ML estimates for known or invented materials (not simulated directly):

Calculations on the (11-24) surface of Pt3Al2 (P63/mmc) with ML-r2SCAN yield a work function of 4.84 eV.
With ML-r2SCAN+rVV10, we obtain for the (310) surface of V3Ga2N (P4132) a work function of 4.17 eV.
With ML-r2SCAN, we obtain for trigonal WFeBi<sub>2</sub> (11-20) (P3m1) a work function of 4.27 eV.
Calculations on orthorhombic Na<sub>3</sub>Ac<sub>2</sub>V<sub>4</sub>O<sub>12</sub> (100) (Cmmm) with ML-r2SCAN yield a work function of 2.34 eV.